All values below are estimates from a machine-learned model of what the named method would give, not calculations or measurements. Some random noise has been added.

Note on the Mn_i–Sc_Ga center in gallium(III) antimonide-I: Eb (energy released on pairing) for neutral defects with surrogate hybrid DFT (HSE06) is about 1.21 eV.
As for a Ge-on-Hf substitution paired with a Co-on-Hf substitution (GeHf–CoHf) in hafnium zirconate (HfZrO4) (Pc, an ordered alloy), the complex binding energy for neutral pair from neutral constituents (isolated defects minus complex) with surrogate hybrid DFT (HSE06) comes out at about 0.98 eV.
In this work, the best-site segregation energy for a single Mg atom replacing Si at an interface site in the Sc3Si5/SiGe(100) stack (remark: an idealized interface) at the surrogate DFT (r2SCAN) level is -2.4 eV.
The surrogate DFT (r2SCAN) number for the segregation energy (minimum dopant energy over interface sites minus its energy within the semiconductor) of an interstitial Pd atom at the interface between Ni2Ge and Ge(100) (remark: an idealized interface) is about -2.21 eV.
The surrogate r2SCAN+rVV10 number for the work of separation after relaxation of the Ni(001)/Y2SiO5(-111) junction incorporating H at 0.15 monolayer coverage (remark: this method failed a lab check: a work of adhesion's change between two substrates) is about 1.3 J m⁻².
The association energy (neutral pair from neutral constituents, positive if bound) for the calcium-aluminum pair (Ca_Si–Al_Si) in diamond cubic elemental silicon, according to surrogate hybrid DFT (HSE06), is 1.3 eV.
System: one Hf atom adsorbed on the sheet directly beside Co at a site normally held by W in single-layer WSe2; functional: surrogate hybrid DFT (HSE06); neutral-pair binding energy (positive when the pair is more stable than its separate neutral parts): 3.7 eV.
The binding energy (positive if they attract) (between neutral defects) obtained with surrogate hybrid DFT (HSE06) for a vacancy of Ge next to Ag on Ge's site in zinc-blende SiGe (F-43m, an ordered alloy) is 2.1 eV.
As for gold replacing gallium complexed with yttrium replacing gallium in GaSb, the pair binding energy (isolated defects minus complex) for neutral pair from neutral constituents with surrogate hybrid DFT (HSE06) comes out at 0.8 eV.
Surrogate r2SCAN+rVV10 relaxed separation work (lower of the values for leaving the impurity on the film or on the substrate) for the Co(0001)/TiN(110) interface after the addition of 4.8e14 atoms/cm² of B (remark: this method has passed no lab check, and failed one on pairs that react): 3.8 J m⁻².
The short answer is that the surrogate DFT (r2SCAN) segregation energy (minimum dopant energy over interface sites minus its energy within the semiconductor) for Ti2Ga3 (relaxed from COD 1522704) on Ge(111) with a single Te atom replacing Ge at the interface (remark: an idealized interface) is -1.43 eV.
The value we adopt for the surrogate DFT (r2SCAN) interface segregation energy (referenced to the dopant inside the semiconductor, negative if the best interface site attracts it) of the YSe/SiGe(100) heterointerface hosting interstitial Au (remark: an idealized interface) is about -2.7 eV.
Evaluating the segregation energy (minimum dopant energy over interface sites minus its energy within the semiconductor) for the Fe interstitial at the Si(100) face beneath a layer of Mo3Ge (remark: an idealized interface) with surrogate DFT (r2SCAN) gives about -2.69 eV.
[surrogate DFT (r2SCAN)] The best-site segregation energy for an extra vanadium atom between lattice sites at the buried interface of Tl-covered Ge(111) (remark: an idealized interface) is -1.5 eV.
In surrogate DFT (r2SCAN), the energy of segregation (dopant at the optimal interface site minus dopant in the semiconductor) associated with one W atom in an interstitial position at the interface that SiGe(110) forms with PtZn (remark: an idealized interface) is -1.6 eV.
The surrogate hybrid DFT (HSE06) result for the binding energy of the complex (positive = bound) for neutral pair from neutral constituents of carbon substituting for hafnium paired with nitrogen in an interstitial position (C$_{Hf}$–N$_{i}$) in hafnon (hafnium silicate) is 2.1 eV.
Method: surrogate DFT (r2SCAN); property: work of separation (relaxed, with the impurity staying on whichever surface gives the lower energy); structure: Cu(001) bonded to SnO(001) with 8.7 C atoms per square nanometre in between (remark: not checked against measurements); value: 0.26 J m⁻².
Estimated binding energy (positive if they attract) (between neutral defects) for substitutional Te complexed with substitutional Ca in Ge (surrogate hybrid DFT (HSE06)): 2.3 eV.
